Surrogate-model predictions

ML-r²SCAN+rVV10 predicts that I4/m barium calcium tungstate (112) deposited on C2/m SrBi2O4(100) has a work per unit area to separate the interface into two free surfaces of 0.6 J m⁻². ML-r²SCAN+rVV10 predicts that I4/mmm tungsten disilicide (001) deposited on Fm-3m barium fluoride (111) (remark: this method failed a lab check: work of separation) has a work per unit area to separate the interface into two free surfaces of 0.7 J m⁻². ML-r²SCAN+rVV10 predicts that Fm-3m Xe(111) on R-3m NaInS2(10-14) has a work per unit area to separate the interface into two free surfaces of 0.2 J m⁻². ML-r²SCAN+rVV10 gives P3_121 IrGe4(0001) deposited on P6_3/mmc tungsten disulfide (0001) (remark: this method failed a lab check: work of separation) a work per unit area to separate the interface into two free surfaces of 0.6 J m⁻². ML-r²SCAN+rVV10 predicts that F-43m copper(I) iodide (110) deposited on Cmc2_1 barium zinc fluoride (010) has a work per unit area to separate the interface into two free surfaces of 0.4 J m⁻². ML-r²SCAN+rVV10 predicts that Fm-3m cesium fluoride (100) deposited on Cmc2_1 barium zinc fluoride (010) has a work per unit area to separate the interface into two free surfaces of 0.5 J m⁻². ML-r²SCAN+rVV10 gives I4/mcm rubidium azide (001) deposited on I2_13 Hg3S2Cl2(100) a work per unit area to separate the interface into two free surfaces of 0.4 J m⁻². ML-r²SCAN+rVV10 gives Pnma PtSi(100) on Fm-3m Rb2PtCl6(111) (remark: this method failed a lab check: work of separation) a work per unit area to separate the interface into two free surfaces of 0.8 J m⁻². ML-r²SCAN+rVV10 gives Fdd2 Y3Ge5(011) on Pnma Cr3C2(100) a work per unit area to separate the interface into two free surfaces of 3.2 J m⁻². ML-r²SCAN+rVV10 predicts that P-3m1 calcium iodide (0001) deposited on I4/mmm barium peroxide (001) has a work per unit area to separate the interface into two free surfaces of 0.2 J m⁻². ML-r²SCAN+rVV10 gives I4/mcm tribarium silicate (110) deposited on P6_3mc gallium nitride (11-20) a work per unit area to separate the interface into two free surfaces of 1.7 J m⁻². ML-r²SCAN+rVV10 gives Pnma antimony selenide (100) deposited on P4_2/mnm manganese dioxide (110) a work per unit area to separate the interface into two free surfaces of 0.6 J m⁻². ML-r²SCAN+rVV10 gives the niobium(110)–TiO2-terminated cubic perovskite-type strontium titanate (001) interface (remark: this method failed a lab check: a work of adhesion's change between two substrates) a reversible work per unit area to separate the interface into two free surfaces of 2.8 J m⁻². ML-r²SCAN+rVV10 predicts that Fm-3m calcium(111) deposited on P-3m1 praseodymium(III) oxide (0001) (remark: this method failed a lab check: work of separation) has a work per unit area to separate the interface into two free surfaces of 1.4 J m⁻². ML-r²SCAN+rVV10 predicts that Pnma platinum monogermanide (001) deposited on P6/mmm YGa2(10-11) has a work per unit area to separate the interface into two free surfaces of 2.2 J m⁻². ML-r²SCAN+rVV10 predicts that P63/mmc LaSeF(0001) on P63/mmc WSe2(0001) has a work per unit area to separate the interface into two free surfaces of 0.2 J m⁻². ML-r²SCAN+rVV10 gives Fm-3m NaF(100) on F-43m YPtSb(100) a work per unit area to separate the interface into two free surfaces of 0.5 J m⁻². ML-r²SCAN+rVV10 predicts that the strontium(001)–Mo-terminated A15-type trimolybdenum silicide (110) interface (remark: this method has passed no lab check, and failed one on pairs that react) has a reversible work per unit area to separate the interface into two free surfaces of 2.3 J m⁻². ML-r²SCAN+rVV10 gives Fm-3m zirconium nitride (100) deposited on P4/mbm yttrium tetraboride (001) a work per unit area to separate the interface into two free surfaces of 3 J m⁻². ML-r²SCAN+rVV10 gives R3m NiS(11-20) on I41/amd Sn(100) a work per unit area to separate the interface into two free surfaces of 1.2 J m⁻². ML-r²SCAN+rVV10 gives Pm-3m thorium monotelluride (100) deposited on Cmcm CaAg(010) a work per unit area to separate the interface into two free surfaces of 1.5 J m⁻². ML-r²SCAN+rVV10 gives R-3m antimony(0001) deposited on Pm-3m PdCu3(100) a work per unit area to separate the interface into two free surfaces of 1.7 J m⁻². ML-r²SCAN+rVV10 gives P4/mmm TiAlN2(110) [rock salt (100)] deposited on Pnnm ruthenium diantimonide (101) (remark: this method failed a lab check: work of separation) a work per unit area to separate the interface into two free surfaces of 1.5 J m⁻². ML-r²SCAN+rVV10 gives I4/m Ti5Te4(110) deposited on Im-3m tantalum(110) a work per unit area to separate the interface into two free surfaces of 2.3 J m⁻². ML-r²SCAN+rVV10 gives Pm-3n Nb3Te(110) deposited on F-43m ScNiBi(110) (remark: this method failed a lab check: work of separation) a work per unit area to separate the interface into two free surfaces of 3 J m⁻². ML-r²SCAN+rVV10 predicts that I4/mmm molybdenum disilicide (101) deposited on Pm-3m TiIr3(110) has a work per unit area to separate the interface into two free surfaces of 5.2 J m⁻². ML-r²SCAN+rVV10 gives F-43m cadmium telluride (110) deposited on F-43m gallium phosphide (110) a work per unit area to separate the interface into two free surfaces of 0.6 J m⁻². ML-r²SCAN+rVV10 predicts that P6_3/mcm Y5Si3(10-10) deposited on P4/mbm Mo3B2(110) has a work per unit area to separate the interface into two free surfaces of 4.4 J m⁻². ML-r²SCAN+rVV10 predicts that R-3m Pt3Te4(0001) deposited on C2/c lanthanum niobate (110) (remark: this method failed a lab check: work of separation) has a work per unit area to separate the interface into two free surfaces of 0.5 J m⁻². ML-r²SCAN+rVV10 gives R-3m NaInSe2(01-12) on Ibam Ba2ZnBi2(011) a work per unit area to separate the interface into two free surfaces of 0.8 J m⁻². ML-r²SCAN+rVV10 predicts that Pm-3m TaIr3(100) on P63/mmc Nb2AlC(0001) has a work per unit area to separate the interface into two free surfaces of 6.6 J m⁻². ML-r²SCAN+rVV10 predicts that P6_3mc zinc oxide (0001)A deposited on F-43m boron phosphide (111)B has a work per unit area to separate the interface into two free surfaces of 3.8 J m⁻².